Values estimated by a neural network for possibly hypothetical materials:

amorphous Ge34Sb27Te27Se12; ML-r2SCAN+rVV10 (remark: a learned potential made the glass); elastic modulus (E) 30.2 GPa